# Predictions of a model fitted to DFT for materials that may not exist (not first-principles results)

[ML-r2SCAN] lanthanum iridium phosphide (LaIr₃P) (I4mm, tetragonal), (110) surface plane: surface energy = 1.69 J/m2